Estimates for ideal, clean interfaces

* V6Si5(110)/SnSb2Te4(0001) interface: ML-estimated r²SCAN+rVV10 (remark: this method failed a lab check: work of separation) work of separation 1.74 J/m²